# Approximate values from a learned model for possibly hypothetical materials

ML-r2SCAN meta-GGA run on interface between W3Zr and ZrO2, with 7 O/nm² at the interface (remark: a learned potential made the glass; this method failed a lab check) finished: effective work function = 3.94 eV
ML-r2SCAN meta-GGA run on interface between Mo3Rh and ZrO2 (remark: a learned potential made the glass; this method failed a lab check) finished: effective work function = 4.12 eV
ML-r2SCAN meta-GGA run on interface between PtCr and Al2O3 (remark: a learned potential made the glass; this method failed a lab check) finished: effective work function = 4.66 eV
ML-r2SCAN meta-GGA run on interface between WMo and SiO2 (remark: a learned potential made the glass; this method failed a lab check) finished: effective work function = 4.05 eV
ML-r2SCAN meta-GGA run on Pd3Pb on amorphous HfO2 (remark: a learned potential made the glass; this method failed a lab check) finished: effective work function = 4.54 eV
ML-r2SCAN meta-GGA run on interface between Fe3Tc and HfO2, with 2 O/nm² at the interface (remark: a learned potential made the glass; this method failed a lab check) finished: effective work function = 4.41 eV
ML-r2SCAN meta-GGA run on interface between Pb3Mo and SiO2 (remark: a learned potential made the glass; this method failed a lab check) finished: effective work function = 3.93 eV
ML-r2SCAN meta-GGA run on interface between largely disordered BeTi and ZrO2 (remark: a learned potential made the glass; this method failed a lab check) finished: effective work function = 3.67 eV
ML-r2SCAN meta-GGA run on interface between crystalline Co3ZrN4 and ZrO2 (remark: a learned potential made the glass; this method failed a lab check) finished: effective work function = 3.97 eV
ML-r2SCAN meta-GGA run on interface between crystalline Nb3Re and ZrO2, with 4.5 O/nm² at the interface (remark: a learned potential made the glass; this method failed a lab check) finished: effective work function = 3.87 eV
ML-r2SCAN meta-GGA run on interface between Au3Al and SiO2 (remark: a learned potential made the glass; this method failed a lab check) finished: effective work function = 4.40 eV
ML-r2SCAN meta-GGA run on interface between Sn3Ni and SiO2 (remark: a learned potential made the glass; this method failed a lab check) finished: effective work function = 4.24 eV
ML-r2SCAN meta-GGA run on interface between Ag3Rh and ZrO2, with 7 O/nm² at the interface (remark: a learned potential made the glass; this method failed a lab check) finished: effective work function = 5.83 eV
ML-r2SCAN meta-GGA run on Co3In on amorphous SiO2 (remark: a learned potential made the glass; this method failed a lab check) finished: effective work function = 4.09 eV
ML-r2SCAN meta-GGA run on interface between Mn3Pt and HfSiO4 (remark: a learned potential made the glass; this method failed a lab check) finished: effective work function = 4.61 eV
ML-r2SCAN meta-GGA run on interface between crystalline HfNbC2 and HfO2 (remark: a learned potential made the glass; this method failed a lab check) finished: effective work function = 4.02 eV
ML-r2SCAN meta-GGA run on interface between crystalline AuPt and ZrO2, with 7 O/nm² at the interface (remark: a learned potential made the glass; this method failed a lab check) finished: effective work function = 6.28 eV
ML-r2SCAN meta-GGA run on interface between crystalline La3AlC4 and ZrO2, with 4.5 O/nm² at the interface (remark: a learned potential made the glass; this method failed a lab check) finished: effective work function = 3.49 eV
ML-r2SCAN meta-GGA run on interface between crystalline Nb3Zn and ZrO2 (remark: a learned potential made the glass; this method failed a lab check) finished: effective work function = 3.70 eV
ML-r2SCAN meta-GGA run on interface between crystalline Ir3W and SiO2 (remark: a learned potential made the glass; this method failed a lab check) finished: effective work function = 4.94 eV
ML-r2SCAN meta-GGA run on interface between crystalline Mo3Sc and ZrO2, with 7 O/nm² at the interface (remark: a learned potential made the glass; this method failed a lab check) finished: effective work function = 3.69 eV
ML-r2SCAN meta-GGA run on interface between NbRh and Al2O3 (remark: a learned potential made the glass; this method failed a lab check) finished: effective work function = 4.13 eV
ML-r2SCAN meta-GGA run on interface between Hf3Os and SiO2 (remark: a learned potential made the glass; this method failed a lab check) finished: effective work function = 3.66 eV
ML-r2SCAN meta-GGA run on interface between crystalline NbVC2 and Al2O3 (remark: a learned potential made the glass; this method failed a lab check) finished: effective work function = 4.21 eV
ML-r2SCAN meta-GGA run on interface between AlSi3 and ZrO2 (remark: a learned potential made the glass; this method failed a lab check) finished: effective work function = 3.67 eV
ML-r2SCAN meta-GGA run on interface between Sn3Au and ZrO2 (remark: a learned potential made the glass; this method failed a lab check) finished: effective work function = 4.26 eV
ML-r2SCAN meta-GGA run on interface between crystalline MoNb and HfO2, with 7 O/nm² at the interface (remark: a learned potential made the glass; this method failed a lab check) finished: effective work function = 4.30 eV
ML-r2SCAN meta-GGA run on crystalline SnHf on amorphous ZrO2 (remark: a learned potential made the glass; this method failed a lab check) finished: effective work function = 3.66 eV
ML-r2SCAN meta-GGA run on interface between CaIn and Al2O3 (remark: a learned potential made the glass; this method failed a lab check) finished: effective work function = 3.33 eV
ML-r2SCAN meta-GGA run on interface between BaSi3 and ZrO2 (remark: a learned potential made the glass; this method failed a lab check) finished: effective work function = 3.56 eV
ML-r2SCAN meta-GGA run on interface between crystalline Nb3Ca and HfO2 (remark: a learned potential made the glass; this method failed a lab check) finished: effective work function = 3.40 eV
ML-r2SCAN meta-GGA run on interface between SrMo and SiO2 (remark: a learned potential made the glass; this method failed a lab check) finished: effective work function = 2.92 eV